Task: estimate the ML-r2SCAN with HSE06 band edges result for Mg on Y's site in Cs3Y(PO4)2 (space group P21) (remark: further charges may be stable).
Answer: (0/-1) acceptor level below the conduction band 4.80 eV

Q: What does ML-DD-RSH-CAM give for the sulfur vacancy (V_S) in Sb2S5 (space group P212121) (remark: further charges may be stable)?
A: The (0/-1) acceptor level below the conduction band is 0.63 eV.

Task: estimate the ML-DD-RSH-CAM result for a vanadium-on-cerium antisite in CeV2O7 (space group Pa-3) (remark: further charges may be stable).
Answer: (0/-1) acceptor level below the conduction band 1.28 eV

Task: estimate the ML-r2SCAN with HSE06 band edges result for the aluminum vacancy (V_Al) in SrAl4O7 (space group C2/c) (remark: further charges may be stable).
Answer: (0/-1) acceptor level below the conduction band 4.10 eV

Task: estimate the ML-hybrid DFT (HSE06) result for nitrogen substituting for selenium (N_Se) in Ag2SnTe2Se (space group Cmc21) (remark: further charges may be stable).
Answer: (0/-1) acceptor level below the conduction band 0.41 eV

Q: What does ML-hybrid DFT (HSE06) give for Na on S's site in Na2PuS3 (space group C2/m) (remark: further charges may be stable)?
A: The (0/-1) acceptor level below the conduction band is 0.11 eV.

Task: estimate the ML-r2SCAN with HSE06 band edges result for nitrogen substituting for oxygen (N_O) in corundum-type Mg4Nb2O9 (remark: further charges may be stable).
Answer: (0/-1) acceptor level below the conduction band 3.24 eV

Q: What does ML-DD-RSH-CAM give for the iodine vacancy (V_I) in HfZrI8 (space group P2) (remark: further charges may be stable)?
A: The (0/-1) acceptor level below the conduction band is 0.43 eV.

Q: What does ML-r2SCAN with HSE06 band edges give for Li on Sr's site in SrLaMgTaO6 (space group Pc) (remark: further charges may be stable)?
A: The (0/-1) acceptor level below the conduction band is 4.79 eV.

Q: What does ML-r2SCAN with HSE06 band edges give for carbon substituting for nitrogen (C_N) in Sr7GeN6 (space group Pbcn) (remark: further charges may be stable)?
A: The (0/-1) acceptor level below the conduction band is 0.70 eV.

Q: What does ML-hybrid DFT (HSE06) give for Co on Ba's site in LiBaAs (space group P-6m2) (remark: further charges may be stable)?
A: The (0/-1) acceptor level below the conduction band is 0.41 eV.

Task: estimate the ML-r2SCAN+rVV10 with HSE06 band edges result for the selenium vacancy (V_Se) in Ag3TaSe4 (space group P-43m) (remark: further charges may be stable).
Answer: (0/-1) acceptor level below the conduction band 0.18 eV

Task: estimate the ML-hybrid DFT (HSE06) result for nitrogen substituting for sulfur (N_S) in GeS2 (space group R-3m) (remark: further charges may be stable).
Answer: (0/-1) acceptor level below the conduction band 0.76 eV

Task: estimate the ML-r2SCAN with HSE06 band edges result for Pt on Cd's site in Cd3ZnS4 (space group P-43m) (remark: further charges may be stable).
Answer: (0/-1) acceptor level below the conduction band 0.37 eV

Q: What does ML-hybrid DFT (HSE06) give for Ta on Ge's site in Ag2CdGeS4 (space group Pmn21) (remark: further charges may be stable)?
A: The (0/-1) acceptor level below the conduction band is 0.01 eV.

Q: What does ML-r2SCAN+rVV10 with HSE06 band edges give for the phosphorus vacancy (V_P) in Mg2P2Se6 (space group R-3) (remark: further charges may be stable)?
A: The (0/-1) acceptor level below the conduction band is 1.13 eV.

Task: estimate the ML-r2SCAN+rVV10 with HSE06 band edges result for niobium substituting for molybdenum (Nb_Mo) in WMoTe2Se2 (space group P-6m2) (remark: further charges may be stable).
Answer: (0/-1) acceptor level below the conduction band 0.95 eV

Task: estimate the ML-DD-RSH-CAM result for potassium substituting for barium (K_Ba) in Ba2ZrO4 (space group I4/mmm) (remark: further charges may be stable).
Answer: (0/-1) acceptor level below the conduction band 4.18 eV

Q: What does ML-r2SCAN+rVV10 with HSE06 band edges give for a bromine-on-osmium antisite (Br_Os) in K2OsBr6 (space group I4/mmm) (remark: further charges may be stable)?
A: The (0/-1) acceptor level below the conduction band is 0.68 eV.

Q: What does ML-hybrid DFT (HSE06) give for nickel substituting for sodium (Ni_Na) in NaTaO3 (space group Cmcm) (remark: further charges may be stable)?
A: The (0/-1) acceptor level below the conduction band is 0.24 eV.

Q: What does ML-r2SCAN+rVV10 with HSE06 band edges give for Li on Cd's site in Ag2CdSnS4 (space group I-42m) (remark: further charges may be stable)?
A: The (0/-1) acceptor level below the conduction band is 1.22 eV.

Q: What does ML-hybrid DFT (HSE06) give for interstitial H in Sr2CuO2Br (space group R-3m) (remark: further charges may be stable)?
A: The (0/-1) acceptor level below the conduction band is 1.46 eV.

Task: estimate the ML-r2SCAN+rVV10 with HSE06 band edges result for hafnium substituting for tungsten (Hf_W) in WMoSe4 (space group Cmm2) (remark: further charges may be stable).
Answer: (0/-1) acceptor level below the conduction band 1.18 eV

Q: What does ML-r2SCAN with HSE06 band edges give for nitrogen substituting for tellurium (N_Te) in RhGeTe (space group Pbca) (remark: further charges may be stable)?
A: The (0/-1) acceptor level below the conduction band is 0.45 eV.

Q: What does ML-r2SCAN with HSE06 band edges give for carbon substituting for arsenic (C_As) in Ti2RhIrAs2 (space group Pm) (remark: further charges may be stable)?
A: The (0/-1) acceptor level below the conduction band is 1.29 eV.

Q: What does ML-r2SCAN with HSE06 band edges give for fluorine substituting for selenium (F_Se) in Th2Se5 (space group Pbcn) (remark: further charges may be stable)?
A: The (0/-1) acceptor level below the conduction band is 0.45 eV.

Q: What does ML-hybrid DFT (HSE06) give for Si on P's site in CdP2 (space group Pna21) (remark: further charges may be stable)?
A: The (0/-1) acceptor level below the conduction band is 1.48 eV.

Q: What does ML-hybrid DFT (HSE06) give for Pm on Sn's site in Cu2BeSnSe4 (space group I-4) (remark: further charges may be stable; 4f levels left out)?
A: The (0/-1) acceptor level below the conduction band is 1.16 eV.

Q: What does ML-r2SCAN+rVV10 with HSE06 band edges give for lanthanum substituting for barium (La_Ba) in Ba2MgAs2 (space group Cmc21) (remark: further charges may be stable)?
A: The (0/-1) acceptor level below the conduction band is 0.01 eV.

Q: What does ML-hybrid DFT (HSE06) give for oxygen substituting for fluorine (O_F) in SrCuSF (space group P4/nmm) (remark: further charges may be stable)?
A: The (0/-1) acceptor level below the conduction band is 2.77 eV.

Task: estimate the ML-hybrid DFT (HSE06) result for a carbon self-interstitial (C_i) in Ga4C3 (space group R-3m) (remark: further charges may be stable).
Answer: (0/-1) acceptor level below the conduction band 0.54 eV

Task: estimate the ML-hybrid DFT (HSE06) result for a zinc-on-arsenic antisite (Zn_As) in BaZn2As2 (space group P-3m1) (remark: further charges may be stable).
Answer: (0/-1) acceptor level below the conduction band 0.24 eV